| Crystal | Space group | Case | Method | Remark | Result |
|---|---|---|---|---|---|
| ScTaO4 | Pnc2 | F dopant on an O site (F_O) | ML-r2SCAN with HSE06 band edges | further charges may be stable | transition level above valence band (+1/0) 4.7 eV |
| Y3Au3Sb4 | I-43d | Sb vacancy defect (Vac_Sb) | ML-HSE06 | further charges may be stable | transition level above valence band (+1/0) 0.7 eV |
| Ti3Ni2Si2 | Pbcm | - | ML-r²SCAN | - | bulk modulus 171 GPa |
| Ag8Au | R3m | - | ML-r²SCAN | - | shear modulus 29 GPa |